Task: estimate the ML-r2SCAN result for cerium tungsten oxide (CeWO₄) (P2/c) (remark: without LO-TO splitting).
Answer: top zone-centre optical mode 787 cm^-1

Task: estimate the ML-r2SCAN+rVV10 result for rubidium hafnium selenide (Rb₄HfSe₄) (P4₂/nmc) (remark: without LO-TO splitting).
Answer: top zone-centre optical mode 256 cm^-1

Q: What does ML-r2SCAN give for Cs₂KRh(CP)₆ (P2₁/c) (remark: without LO-TO splitting)?
A: The top zone-centre optical mode is 1735 cm^-1.

Q: What does ML-r2SCAN give for lithium calcium magnesium nitride (Li₅Ca₂Mg₂N₉) (R3) (remark: without LO-TO splitting)?
A: The top zone-centre optical mode is 1510 cm^-1.

Task: estimate the ML-r2SCAN result for Mg₂Ni intermetallic (P6̄2m) (remark: without LO-TO splitting).
Answer: top zone-centre optical mode 317 cm^-1

Task: estimate the ML-r2SCAN result for Ag₃TeF₇ (P2₁2₁2) (remark: without LO-TO splitting).
Answer: top zone-centre optical mode 536 cm^-1

Q: What does ML-r2SCAN+rVV10 give for BaAg₂SiSe₃S (P1) (remark: without LO-TO splitting)?
A: The top zone-centre optical mode is 488 cm^-1.

Task: estimate the ML-r2SCANh result for Li₄(OH)₃I (P2₁/m) (remark: without LO-TO splitting).
Answer: top zone-centre optical mode 3737 cm^-1

Q: What does ML-r2SCAN+U give for scandium aluminum chromium oxide (Sc₂AlCrO₆) (R3) (remark: without LO-TO splitting)?
A: The top zone-centre optical mode is 692 cm^-1.

Task: estimate the ML-r2SCANh result for CsSiAsTe (P321) (remark: without LO-TO splitting).
Answer: top zone-centre optical mode 451 cm^-1

Q: What does ML-r2SCAN give for calcium bismuth tin oxide (CaBi₂SnO₆) (R3) (remark: without LO-TO splitting)?
A: The top zone-centre optical mode is 619 cm^-1.

Q: What does ML-r2SCAN+rVV10 give for potassium cerium thorium selenide (K₃Ce₃ThSe₈) (R3m) (remark: without LO-TO splitting)?
A: The top zone-centre optical mode is 194 cm^-1.

Task: estimate the ML-r2SCAN result for PdCd intermetallic (P4₁) (remark: without LO-TO splitting).
Answer: top zone-centre optical mode 179 cm^-1

Task: estimate the ML-r2SCAN result for AuCrO4 (P2/m) (remark: without LO-TO splitting).
Answer: top zone-centre optical mode 827 cm^-1

Task: estimate the ML-r2SCAN result for Ag₆SbAsS₆ (R3) (remark: without LO-TO splitting).
Answer: top zone-centre optical mode 360 cm^-1

Task: estimate the ML-HSEsol result for Cd₂Si₂AsP₃ (C2) (remark: without LO-TO splitting).
Answer: top zone-centre optical mode 484 cm^-1

Task: estimate the ML-r2SCAN result for K₂CdP₂O₇ (C2/c) (remark: without LO-TO splitting).
Answer: top zone-centre optical mode 1175 cm^-1

Q: What does ML-r2SCAN give for BaLaSnN3 (P21/m) (remark: without LO-TO splitting)?
A: The top zone-centre optical mode is 629 cm^-1.

Task: estimate the ML-r2SCAN result for barium yttrium bismuth oxide (Ba₂YBiO₆) (C2/m) (remark: without LO-TO splitting).
Answer: top zone-centre optical mode 696 cm^-1

Q: What does ML-r2SCAN+rVV10 give for Sn₂P₂Te₆ (P2₁/c) (remark: without LO-TO splitting)?
A: The top zone-centre optical mode is 398 cm^-1.

Task: estimate the ML-r2SCAN+rVV10 result for WMoS₂Se₂ (P6̄m2) (remark: without LO-TO splitting).
Answer: top zone-centre optical mode 435 cm^-1

Q: What does ML-r2SCAN+rVV10 give for Ba₆PoS₅ (C2/m) (remark: without LO-TO splitting)?
A: The top zone-centre optical mode is 211 cm^-1.

Q: What does ML-r2SCAN+U give for AlCd8Co3P4O24 (Pnma) (remark: without LO-TO splitting)?
A: The top zone-centre optical mode is 1089 cm^-1.

Task: estimate the ML-r2SCAN+U result for FeVO₄ (iron orthovanadate) (P2₁/c) (remark: without LO-TO splitting).
Answer: top zone-centre optical mode 969 cm^-1